These calculated values have been blurred a little, so none is exact.

The segregation energy (from the interior of In0.5Al0.5P) that approximate r2SCAN meta-GGA assigns to S in place of P at the interface of In0.5Al0.5P on In0.5Ga0.5P(001) (0.78×10¹⁴ per cm²) is 0.0 eV.
Using approximate HSE06 with spin–orbit coupling, we find that the electron barrier from the first layer into the second for the InP/Al0.125In0.875P heterojunction, strained to InP (110) is 0.42 eV.
In this work, the electron barrier from the lower sheet into the upper for In2Se3-oct/MoS2 bilayer at the approximate r²SCAN+rVV10 with HSE06 band edges level is about -1.33 eV.
Approximate r2SCAN meta-GGA puts the binding energy (positive if they attract) (Ag_Zn(-1) + F_O(+1) → Ag_Zn–F_O(0)) for a defect pair of a F-on-O substitution and an Ag-on-Zn substitution in wurtzite zinc monoxide at about 0.73 eV.
Next is a defect pair of a Mg-on-Si substitution and a B-on-Si substitution in quartz (silicon(IV) oxide) (P3221), where approximate HSE06 hybrid DFT puts the transition level above valence band (-1/-2) at about 3.15 eV.
According to approximate r2SCAN meta-GGA, the unrelaxed work of separation for a-Al2O3 covered by Al3Ta (remark: a learned potential made the glass) equals about 1.4 J/m².
For Al on Hf's site next to N on O's site in monoclinic HfO2 (P21/c), approximate r2SCAN meta-GGA gives the lowest energy found relative to the nearest pair (charge -2, 4.24 Å apart) as -0.3 eV.
Turning to diffusion of Ta-site Co via Ta vacancies in elemental tantalum (Im-3m, bcc), the approximate r2SCAN meta-GGA activation energy of diffusion amounts to about 4.51 eV.
The value we adopt for the approximate r²SCAN+rVV10 with HSE06 band edges valence offset (film less substrate) of tetragonal Cu2ZnSiTe4(001) on a kesterite-type Cu2ZnGeTe4(001) substrate is -0.23 eV.
The approximate HSE06 with spin–orbit coupling result for the electron barrier from the first layer into the second of In0.875Ga0.125As0.625P0.375/In0.875Ga0.125As0.4375P0.5625 on InP(001) is about 0.1 eV.
The free energy of segregation to grain boundaries obtained with approximate r2SCAN meta-GGA for tellurium in tungsten at 650 K is about -2.0 eV.
Question: For the B-on-Si defect in atomic layer 3 (site 1, next to 4 Si atoms) of the Si/amorphous Ti0.50Si0.50 junction, sample 16, what is the segregation energy from the bulk in approximate r²SCAN (Ansatz, unrelaxed)? Answer: about -0.49 eV.
At the approximate HSE06 hybrid DFT level, the binding energy (positive if they attract) (Al_Si(0) + Ge_Si(0) → Al_Si–Ge_Si(0)) for a defect pair of a Ge-on-Si substitution and an Al-on-Si substitution in beta-trisilicon tetranitride is -0.29 eV.
With exchange and correlation described by approximate HSE06 hybrid DFT, the segregation energy (from the interior of GaAs) for H as an interstitial at the interface of Al0.25Ga0.75As on GaAs(001) (1.56×10¹⁴ per cm²) is about -0.04 eV.
